Estimates, from a fitted model

ML-estimated Vickers hardness [GPa]:
Zn3Sc2Si6O18 | 10.1
Te6Ta | 1.41
Zn2Ga4CSe10 | 3.24
Nb7Fe6 | 12.3
Ti2Al0.5Sn0.5C | 4.10
BiS | 1.02
GdSb1.75Al0.25 | 3.21
EuBr3 | 0.89
Ce0.4La0.6B6 | 27.0
HoHO2 | 5.2
Pd0.54Rh0.46 | 0.88
Ba0.08Yb0.92 | 0.349
Li16.42Si3.6Ni0.4 | 2.27
Mo0.04Pt0.96 | 1.03
Cr2AlB0.25C0.75 | 8.0
Er2CdSi2 | 5.7
Cr2Fe3Rh6S15 | 4.03
KNOF2 | 0.464
HgGe [P4/mmm] | 0.75
ScRh3B0.61C0.39 | 8.7
MgAs [P63/mmc] | 2.73
ZrBe12 | 12.9
HfIn2 | 2.27
Pt0.9Rh0.1 | 0.92